crystal	symmetry	case	method	remark	result
melt-quenched amorphous hafnium titanium lanthanum oxide (Hf0.51Ti0.45La0.04O1.98)	-	-	ML-r2SCAN with HSE06's shift	a learned potential made the glass; this method failed a lab check	predicted optical gap E_opt from Tauc extrapolation 4.2 eV
amorphous SiO2/HfO2 interface modified by an oxide layer of 75 at.% Ge and 25 at.% Ga on a cation basis	-	-	ML-DFT-r2SCAN	a learned potential made the glass; this method failed a lab check; the HfO2 is largely crystalline	ΔV_th -0.01 V
orthorhombic Sr2Zn3Ga	Fmmm	-	ML-DFT-r2SCAN	-	predicted energy band gap 0.0 eV
Sc2Pt on SiGe (001)	-	-	ML-r2SCAN with HSE06 band edges	this method failed a lab check	barrier height Φ_Bn 0.3 eV
(11-3) monoclinic Ru2SiP surface	P21/c	-	ML-DFT-r2SCAN	-	workfunction 4.9 eV
orthorhombic CsCa4Cl9	Pmn21	-	ML-r2SCAN+U+rVV10	-	formation energy per atom -2.7 eV per atom
Sr4P2O (101) deposited on Ca5P3O12F (11-20)	-	-	ML-r2SCAN+rVV10 with HSE06 band edges	-	valence-band edge of Sr4P2O above that of Ca5P3O12F 4.1 eV
monoclinic Cs2C12Te3	P2/m	-	ML-r2SCAN+rVV10	-	predicted energy band gap 0.0 eV
largely disordered Ti3Sc/a-HfSiO4	-	-	ML-DFT-r2SCAN	a learned potential made the glass	unrelaxed W_sep 3.9 J/m2
crystalline Zr3Mo/a-Al2O3, with 2 O/nm² at the interface	-	-	ML-DFT-r2SCAN	a learned potential made the glass; this method failed a lab check	Φ_m,eff 3.6 eV
trigonal InSnTe3	P-31m	v(Te) defect	ML-DD-RSH-CAM	further charges may be stable	donor level (+/0) above E_v 0.3 eV
Ti3Pb/a-HfSiO4, with 4.5 O/nm² at the interface	-	-	ML-DFT-r2SCAN	a learned potential made the glass; this method failed a lab check	Φ_m,eff 4.1 eV
(113) tetragonal Pd5ZnP surface	P4/mmm	-	ML-DFT-r2SCAN	-	surface energy per unit area 1.5 J/m2
melt-quenched amorphous AlTaON (30.3 at.% Al, 8.5 at.% Ta, 50.2 at.% O and 11 at.% N)	-	-	ML-r2SCAN with HSE06's shift	a learned potential made the glass; this method failed a lab check	predicted optical gap E_opt from Tauc extrapolation 4.3 eV
Hg0.6875Cd0.3125S0.0625Se0.9375/Hg0.5625Zn0.4375Te on Zn0.125Cd0.875Se(001)	-	-	ML-HSE06 with spin–orbit coupling	this method failed a lab check	conduction-band edge of Hg0.5625Zn0.4375Te above that of Hg0.6875Cd0.3125S0.0625Se0.9375 1.0 eV
orthorhombic LaScSe3	Pnma	Hf(La) defect	an ML model of the study of a defect (r2SCAN, against HSE06's band edges)	further charges may be stable	ΔH_f of the defect at E_F = E_VBM + E_g/2 in its most favorable growth limit 0.9 eV
melt-quenched amorphous Ti-W-O (36 at.% W and 6 at.% O, balance Ti, 2.878 g/cm3)	-	-	ML-r2SCAN+rVV10	a learned potential made the glass	per-atom formation energy 0.1 eV per atom
(110) monoclinic Fe3PdAs8 surface	P2/m	-	ML-RPBE	-	RPBE E_ad(OH) 0.2 eV
orthorhombic LiPrZn2Al2	Cmmm	-	ML-DFT-r2SCAN	-	resistivity ρ at 300 K 27 uOhm cm
melt-quenched amorphous Hf-P-O (cation ratio Hf:P = 83:17)	-	-	ML-r2SCAN+rVV10	a learned potential made the glass	modulus of elasticity in tension 123 GPa
PdH on GaP (110)	-	-	ML-r2SCAN with HSE06 band edges	this method failed a lab check	barrier height Φ_Bn 1.3 eV
Hf2Cu on InGaP2 (110)	-	-	ML-DFT-r2SCAN	-	specific interfacial energy -0.6 J/m2
PbTa on amorphous Al2O3 with 4.5 O/nm² between them	-	-	ML-DFT-r2SCAN	a learned potential made the glass; this method failed a lab check	Φ_m,eff 4.5 eV
Tb3OPS2	Imma	at 300 K	ML-DFT-r2SCAN	-	κ_lat without phonon-isotope scattering 6 W m⁻¹ K⁻¹
MgSc2Te4	Pnma	interstitial Mg	ML-r2SCAN with HSE06 band edges	further charges may be stable	donor level (+/0) above E_v 1.4 eV
rhombohedral BiGeTe2	R-3m	-	ML-r2SCAN+rVV10	-	intraband plasma frequency 7.6 eV
Na2Zn3Au	P3m1	(10-12) surface	ML-DFT-r2SCAN	-	surface energy per unit area 0.5 J/m2
triclinic C11H15N5S	P-1	-	ML-HSE06+D3	-	predicted energy band gap 3.8 eV
Zn3TiO5	Pca21	(100) surface, from the bulk band edges	ML-DFT-HSE06	-	IP 7.0 eV
melt-quenched amorphous Al-Nb-O (cation ratio Al:Nb = 88:12)	-	-	ML-r2SCAN+rVV10	a learned potential made the glass	modulus of elasticity in tension 154 GPa
Ag3Sb on InP (001)	-	-	ML-r2SCAN with HSE06 band edges	this method failed a lab check	barrier height Φ_Bn 0.5 eV
Nb3Au (100)/XeIF7 (001) interface	-	-	ML-r2SCAN+rVV10 with HSE06 band edges	this method failed a lab check	barrier height Φ_Bn 1.4 eV